Values estimated by a neural network for possibly hypothetical materials (not simulated directly).

With ML-HSE06, we obtain for C6H6AgNO3S (P21/c) a predicted band-gap energy of 4.05 eV.
With ML-r2SCAN, we obtain for the (111) surface of Na4Li2Sn9O21 (Cm) a surface formation energy of 0.95 J/m^2.